Estimates, from a fitted model

Columns: ML-estimated fundamental band gap [eV]; ML-estimated formation enthalpy [eV/atom]
Sn0.3Ti0.7Te3, 0.32 -0.49
NiAg(PN3)2, 2.35 0.00
Ge0.9Ti0.1O2, 4.25 -2.04
Yb4Hf(SeO)4, 1.38 -2.77
AlV2Cr2Se8, 0.36 -0.84
Cu3Bi6O10I, 1.84 -1.10
RbCuTi0.2Zr0.8Se3, 0.74 -1.25
Lu0.82Ho0.18VO4, 3.70 -3.14
MgYb1.6Pd0.4Se4, 1.18 -1.54
CdS0.05Se0.95, 1.74 -0.73
Pb0.76Sn0.24S, 0.91 -0.50
PZnS, 1.70 -0.61
Al0.45Cd0.46Sb0.54Te0.55, 1.62 -0.37
Tl3YSe3 (P21/m), 1.17 -0.99
Li2Ga2SnS6, 3.13 -1.00
Li6Nd2Mg3Sb6, 0.65 -0.81